{"compound": "Sr3Ir7Ga2", "space_group": "R-3m", "method": "ML-DFT (r2SCAN)", "shear modulus [GPa]": 65}
{"compound": "orthorhombic RbSbSO₄F₂", "space_group": "Pna2₁, no. 33", "method": "ML-r²SCAN+D4", "shear modulus [GPa]": 11.6}
{"compound": "cubic ZnSc₄Gd₂Si₂B₃", "space_group": "P4̄3n, no. 218", "method": "ML-DFT (r2SCAN)", "shear modulus [GPa]": 66}
{"compound": "Ni3Si", "space_group": "Pm-3m", "method": "ML-DFT (r2SCAN)", "shear modulus [GPa]": 116}
{"compound": "tetragonal RuIr₂Ni₂", "space_group": "I4/mmm, no. 139", "method": "ML-DFT (PBEsol)", "shear modulus [GPa]": 164}
{"compound": "tetragonal Zr₄In₂Ni₄Ge₂Bi₂Sb", "space_group": "I4̄2d, no. 122", "method": "ML-DFT (r2SCAN)", "shear modulus [GPa]": 64}
{"compound": "SrMgBe4As4", "space_group": "P-3m1", "method": "ML-DFT (r2SCAN)", "shear modulus [GPa]": 49}
{"compound": "triclinic U₉Th₅As₄Se₁₃", "space_group": "P1, no. 1", "method": "ML-r²SCAN+rVV10", "shear modulus [GPa]": 38.7}